Calculated results with some random noise added

crystal  case  functional  energy lowering upon pairing, H_i(+1) + O_i(-2) → H_i–O_i(-1) [eV]
monoclinic HfO2  1NN complex of the H_i defect with the O interstitial  approximate HSE06  0.86